Approximate values: calculated results with some random noise added.

Estimated E(solute at interface) − E(solute in bulk GaN) for substitutional P on the N site at the AlN/GaN(0001) interface (2.85 x 10^14 cm^-2) (approximate HSE06 hybrid DFT): about -0.1 eV.
Within approximate r2SCAN meta-GGA, the energy barrier for three-dimensional migration for diffusion of interstitial Ni in zinc blende ZnSe (F-43m, #216, net charge 0) comes to 0.14 eV.
With exchange and correlation described by approximate HSE06 hybrid DFT, the migration energy barrier along the [0 0 1] direction for diffusion of interstitial Cu in zircon-type ZrSiO4 (I41/amd, #141, doubly positive, unpaired electrons: 1) is 0.09 eV.
Estimated energy of transfer from bulk Si0.75Ge0.25 to bulk silicon for substitutional C on Ge or Si sites at the Si/Si0.75Ge0.25(001) heterointerface (1.66 x 10^14 cm^-2) (remark: the alloy is an ordered stand-in) (approximate r2SCAN meta-GGA): about -0.13 eV.
With exchange and correlation described by approximate HSE06 hybrid DFT, the E_b for neutral pair from neutral constituents (energy cost of separating the pair) for the C–C complex (C_N–C_N) in wurtzite gallium nitride (P63mc, #186) is about 0.3 eV.
Note on HfS2 on WTeS (remark: this method failed a lab check: barrier for holes): valence band offset (WTeS relative to HfS2) with approximate r²SCAN+rVV10 with HSE06 band edges is about 0.7 eV.
The approximate r²SCAN (VASP, on a learned potential's structure, mesh ang: 32) result for the segregation energy per defect of the S-doped Cu Σ5(310) GB (interstitial site 1) is -0.68 eV.
Using approximate HSE06+SOC, we find that the valence band offset (AlAs0.875P0.125 relative to AlAs0.6875P0.3125) for the AlAsP (12.5% P)/AlAsP (31.25% P) heterojunction, strained to GaAs (110) is 0.11 eV.
The value we adopt for the approximate r²SCAN+rVV10 with HSE06 band edges electron barrier height of a cubic Fe (110) contact on cubic GaP (110) (remark: this method failed a lab check: a barrier's change between two metals on one substrate) is about 1.35 eV.
If approximate r²SCAN+rVV10 with HSE06 band edges is used for the orthorhombic MgGeN2 (100)/zircon-type TbAsO4 (110) heterointerface (remark: 4f levels left out), the resulting valence band offset (MgGeN2 relative to TbAsO4) is about 1.85 eV.
